Surrogate-model predictions

Task: estimate the ML-r2SCAN+rVV10 result for a tetragonal Ti3Ge(101)/hexagonal ZnO(11-20) junction (remark: this method failed a lab check: work of separation).
Answer: ideal work of separation (W_sep) 3.1 J m⁻²

Q: What does ML-r2SCAN+rVV10 give for I41/amd HfSiO4(100) on F-43m GaSb(110)?
A: The ideal work of separation (W_sep) is 0.8 J m⁻².

Q: What does ML-r2SCAN+rVV10 give for a cubic ThN(111)/trigonal AlPO4(0001) junction (remark: this method failed a lab check: work of separation)?
A: The ideal work of separation (W_sep) is 2.5 J m⁻².

Task: estimate the ML-r2SCAN+rVV10 result for Pm-3m MgAg(110) on R-3m As(0001).
Answer: ideal work of separation (W_sep) 0.8 J m⁻²

Task: estimate the ML-r2SCAN+rVV10 result for a B2 TbMg(110)/cubic BaO(100) junction (remark: this method failed a lab check: work of separation).
Answer: ideal work of separation (W_sep) 0.9 J m⁻²

Task: estimate the ML-r2SCAN+rVV10 result for Cmm2 V2MoO8(010) on R-3m TlBiS2(10-14).
Answer: ideal work of separation (W_sep) 0.6 J m⁻²

Task: estimate the ML-r2SCAN+rVV10 result for P-6m2 NbN(10-12) on C2/m BiSe2(100) (remark: this method failed a lab check: work of separation).
Answer: ideal work of separation (W_sep) 3.3 J m⁻²

Q: What does ML-r2SCAN+rVV10 give for a rock-salt LaBi(100)/trirutile MgTa2O6(100) junction (remark: this method failed a lab check: work of separation)?
A: The ideal work of separation (W_sep) is 1.1 J m⁻².

Q: What does ML-r2SCAN+rVV10 give for Tl(0001) on B-ended MoB2(0001) (rhombohedral MoB2 structure) (remark: this method has passed no lab check, and failed one on pairs that react)?
A: The separation work is 1.5 J m⁻².

Q: What does ML-r2SCAN+rVV10 give for Fddd TiGe2(010) on Fm-3m KCl(100) (remark: this method failed a lab check: work of separation)?
A: The ideal work of separation (W_sep) is 0.3 J m⁻².

Q: What does ML-r2SCAN+rVV10 give for an orthorhombic W2C(010)/tetragonal Zr9S2(101) junction?
A: The ideal work of separation (W_sep) is 4.8 J m⁻².

Q: What does ML-r2SCAN+rVV10 give for the LaGaO3(120)–Ce(111) interface (remark: this method failed a lab check: a work of adhesion's change between two substrates)?
A: The separation work is 2.5 J m⁻².

Q: What does ML-r2SCAN+rVV10 give for a TiO2(112) [I4_1/amd]/rock-salt KH(110) junction?
A: The ideal work of separation (W_sep) is 0.5 J m⁻².

Task: estimate the ML-r2SCAN+rVV10 result for a bcc Mo(110)/cubic Cs2TeBr6(111) junction (remark: this method failed a lab check: work of separation).
Answer: ideal work of separation (W_sep) 1.3 J m⁻²

Q: What does ML-r2SCAN+rVV10 give for the HfGeO4(001)–Ca(111) interface (remark: this method failed a lab check: a work of adhesion's change between two substrates)?
A: The separation work is 3.2 J m⁻².

Q: What does ML-r2SCAN+rVV10 give for a cubic ScAl3(110)/cubic LaH2(110) junction?
A: The ideal work of separation (W_sep) is 2 J m⁻².

Q: What does ML-r2SCAN+rVV10 give for C2/m TiO(20-1) on Pm-3m ZrRu(100)?
A: The ideal work of separation (W_sep) is 3.5 J m⁻².

Task: estimate the ML-r2SCAN+rVV10 result for an orthorhombic AgCuS(010)/cubic ZnSe(110) junction.
Answer: ideal work of separation (W_sep) 0.5 J m⁻²

Task: estimate the ML-r2SCAN+rVV10 result for a bcc Mo(100)/cubic Cu3TaSe4(110) junction (remark: this method failed a lab check: work of separation).
Answer: ideal work of separation (W_sep) 2.5 J m⁻²

Q: What does ML-r2SCAN+rVV10 give for a hexagonal Ta2AlC(0001)/tetragonal Ga2Te5(101) junction (remark: this method failed a lab check: work of separation)?
A: The ideal work of separation (W_sep) is 3.1 J m⁻².

Q: What does ML-r2SCAN+rVV10 give for a scheelite CaWO4(112)/trigonal CaIr2P2(10-10) junction?
A: The ideal work of separation (W_sep) is 1.1 J m⁻².

Q: What does ML-r2SCAN+rVV10 give for a hexagonal Mg(0001)/orthorhombic Ru5Si3(110) junction?
A: The ideal work of separation (W_sep) is 3 J m⁻².

Task: estimate the ML-r2SCAN+rVV10 result for a cubic Ba3SnO(100)/hexagonal AuSn(0001) junction.
Answer: ideal work of separation (W_sep) 2.1 J m⁻²

Q: What does ML-r2SCAN+rVV10 give for a cubic CdS(100)/tetragonal ZrO2(001) junction?
A: The ideal work of separation (W_sep) is 0.6 J m⁻².

Q: What does ML-r2SCAN+rVV10 give for Pm-3m TbHg(100) on P4/mmm TiAlN2(001) [rock salt (100)]?
A: The ideal work of separation (W_sep) is 2.3 J m⁻².

Task: estimate the ML-r2SCAN+rVV10 result for a half-Heusler LiAlSi(110)/cubic GaSb(110) junction.
Answer: ideal work of separation (W_sep) 1.6 J m⁻²

Q: What does ML-r2SCAN+rVV10 give for a hexagonal Ti2InN(0001)/hexagonal Nb5N6(0001) junction?
A: The ideal work of separation (W_sep) is 2.4 J m⁻².

Task: estimate the ML-r2SCAN+rVV10 result for Fm-3m Pt(110) on Pnma PtSi(100).
Answer: ideal work of separation (W_sep) 4.4 J m⁻²

Q: What does ML-r2SCAN+rVV10 give for Pm-3m NdCd(110) on Fm-3m Rh2P(111)?
A: The ideal work of separation (W_sep) is 2.9 J m⁻².

Task: estimate the ML-r2SCAN+rVV10 result for a tetragonal HfH2(101)/orthorhombic AlGaN2(100) [wurtzite (11-20)] junction (remark: this method failed a lab check: work of separation).
Answer: ideal work of separation (W_sep) 2 J m⁻²

Task: estimate the ML-r2SCAN+rVV10 result for I4/mmm NbGa3(112) on I4/mmm TiGa3(112).
Answer: ideal work of separation (W_sep) 3.2 J m⁻²

Q: What does ML-r2SCAN+rVV10 give for a fcc Au(110)/hexagonal Nb3Se4(10-10) junction?
A: The ideal work of separation (W_sep) is 1.5 J m⁻².